These notes report only estimates from a machine-learned model of what the named methods would give, not calculations or measurements. Some random noise has been added.

The pair binding energy that ML-estimated HSE06 assigns to the nearest-neighbour configuration of the Br_Si substitutional defect and interstitial Na in Si (Fd-3m) (remark: all defects neutral) is about 1.4 eV.
The ML-estimated HSE06 result for the neutral complex binding energy of the product of one O atom in an interstitial position falling into a vacant Si site in SiGe is about 1.4 eV.
Using ML-estimated HSE06, we find that the binding energy (cost of moving the two defects far apart, all species neutral) for the first-neighbour pair formed by the Ba_Si substitutional defect and S at a site normally held by Ge in SiGe is about 3.2 eV.
The short answer is that the ML-estimated HSE06 pair stabilization energy (energy saved by combining two neutral defects into a neutral complex) for the Zn_i defect paired with substitutional Pt on the Ge site at nearest-neighbour distance in SiGe (F-43m) is about 1.6 eV.
Applied to Ru at an interstitial site in the first coordination shell of Nb occupying one Ge site in Ge, ML-estimated HSE06 gives the neutral-pair binding energy as 1.8 eV.
For a monovacancy with four Ga substituted in its first shell in Si (Fd-3m) with an extra Ti atom between lattice sites attached (remark: all defects neutral), ML-estimated HSE06 gives the interstitial trapping energy as 1.7 eV.
In the case of substitutional Bi immediately neighbouring a substitutional N atom in silicon, the pair binding energy (energy of the isolated neutral defects minus that of the neutral pair) from ML-estimated HSE06 is 2.03 eV.
As for interstitial S with La at a site normally held by Si as its nearest neighbour in Si, the association energy (energy released on pairing, with all species neutral) with ML-estimated HSE06 comes out at 2.02 eV.
The ML-estimated HSE06 functional places the stepwise interstitial binding energy for the complex formed when the Zn_i defect joins a cluster of one Ge substituted next to a vacancy in Si (Fd-3m) (remark: all defects neutral) at 4.93 eV.
The value we adopt for the ML-estimated HSE06 incremental interstitial binding energy of the F_i defect held at a complex of one vacancy and four As on adjoining lattice sites in Si (remark: all defects neutral) is 0.1 eV.
The ML-estimated HSE06 functional places the neutral-pair binding energy for Ga substituting for Ge and one Pd atom in place of a host Ge atom in adjacent positions in the SiGe lattice at 0.30 eV.
Using ML-estimated HSE06, we find that the neutral-state binding energy for the N_Ge substitutional defect directly beside the Mg_Si substitutional defect in SiGe is about 2.6 eV.
